Estimates, from a fitted model

Furthermore, EuBiAuF9 exhibits an ML-estimated melting point of 820 kelvin.
Here we consider CsNa2SNO3, which has an ML-estimated average atomic volume of 17.1 Å³ per atom.
The ML-estimated fundamental band gap of FeSe0.88Te0.12 is usually quoted as 0.75 electron volts.
IIRC the ML-estimated Debye θ of Ho4CdMo (space group F-43m) is around 210 K.
yeah B3PdN [Pm-3m] has an ML-estimated Debye temperature θ_D of 560 kelvins
The room-temperature ML-estimated thermal conductivity of BaNi2Sb2 comes to 10.1 W/(m K).
Recall that the ML-estimated melting temperature of Rb3YbCl6 is 1000 kelvin.
ML-estimated melting temperature T_m of Ta5Al3 is 1800 K at RT.
The ML-estimated IP of Sb0.89N1.11 is 5.8 eV.
Datasheet — VN2
ML-estimated enthalpy of formation ........ -0.62 eV/atom
The ML-estimated forbidden gap of Mg0.8Sr0.2O, for what it's worth, is 6.32 eV.
The ML-estimated formation enthalpy of Ba2Ge0.87Si0.13 is -0.53 eV/atom at ambient temperature.